monolayer WS2 on Ru(11-20) / ML-r²SCAN+rVV10 / unrelaxed work of separation 1.78 J/m²
1L ZrS₃/Sn(100) interface / ML-r²SCAN+rVV10 / unrelaxed work of separation 0.36 J/m²
monolayer ZrSe2 on Cu3Au(111) / ML-r²SCAN+rVV10 / unrelaxed work of separation 0.89 J/m²
1L PtSe₂/Ag(100) interface / ML-r²SCAN+rVV10 / unrelaxed work of separation 0.91 J/m²
1L Bi₂Se₃/Mg(10-10) interface / ML-r²SCAN+rVV10 / unrelaxed work of separation 1.86 J/m²
1L phosphorene/Zn(0001) interface / ML-r²SCAN+rVV10 / unrelaxed work of separation 0.55 J/m²
monolayer PdSe2 on Cu(110) / ML-r²SCAN+rVV10 / unrelaxed work of separation 1.90 J/m²
monolayer HfS2 on Cu(100) / ML-r²SCAN+rVV10 / unrelaxed work of separation 1.08 J/m²
1L BiOI/Tl(0001) interface / ML-r²SCAN+rVV10 / unrelaxed work of separation 0.36 J/m²
1L GeS/Fe(100) interface / ML-r²SCAN+rVV10 / unrelaxed work of separation 3.58 J/m²
1L Bi₂Te₃/Hf(0001) interface / ML-r²SCAN+rVV10 / unrelaxed work of separation 3.29 J/m²
1L HfS₂/Os(10-10) interface / ML-r²SCAN+rVV10 / unrelaxed work of separation 1.88 J/m²
1L SnSe/TaC(100) interface / ML-r²SCAN+rVV10 / unrelaxed work of separation 0.85 J/m²
1L SnSe₂/Cu(110) interface / ML-r²SCAN+rVV10 / unrelaxed work of separation 3.69 J/m²
monolayer HfSe2 on VTe2 / ML-r²SCAN+rVV10 / unrelaxed work of separation 0.27 J/m²
1L MoSSe (S side down)/TiN(100) interface / ML-r²SCAN+rVV10 / unrelaxed work of separation 0.82 J/m²
monolayer GaS on Mg(10-10) / ML-r²SCAN+rVV10 / unrelaxed work of separation 0.28 J/m²
1L Sb₂Te₃/NbC(100) interface / ML-r²SCAN+rVV10 / unrelaxed work of separation 0.68 J/m²
1L ZrS₂/Ir(100) interface / ML-r²SCAN+rVV10 / unrelaxed work of separation 2.34 J/m²
1L SnSe/Mo(110) interface / ML-r²SCAN+rVV10 / unrelaxed work of separation 3.83 J/m²
1L TiS₃/HfSiS interface / ML-r²SCAN+rVV10 / unrelaxed work of separation 0.33 J/m²
1L PtS₂/Co(10-10) interface / ML-r²SCAN+rVV10 / unrelaxed work of separation 2.06 J/m²
1L PtSe₂/NbSe₂ interface / ML-r²SCAN+rVV10 / unrelaxed work of separation 0.31 J/m²
1L GaTe/ZrN(100) interface / ML-r²SCAN+rVV10 / unrelaxed work of separation 1.00 J/m²
monolayer BiOCl on Cu(100) / ML-r²SCAN+rVV10 / unrelaxed work of separation 0.47 J/m²
monolayer HfSe2 on NbS2 / ML-r²SCAN+rVV10 / unrelaxed work of separation 0.27 J/m²
1L GaSe/Sb(01-12) interface / ML-r²SCAN+rVV10 / unrelaxed work of separation 0.29 J/m²
monolayer arsenene on ZrTe2 / ML-r²SCAN+rVV10 / unrelaxed work of separation 0.24 J/m²
1L phosphorene/TiS₂ interface / ML-r²SCAN+rVV10 / unrelaxed work of separation 0.31 J/m²
monolayer PtS2 on Ti(10-11) / ML-r²SCAN+rVV10 / unrelaxed work of separation 6.59 J/m²
1L SnSe/Ga(010) interface / ML-r²SCAN+rVV10 / unrelaxed work of separation 1.05 J/m²
1L MoSSe (S side down)/Au(110) interface / ML-r²SCAN+rVV10 / unrelaxed work of separation 0.83 J/m²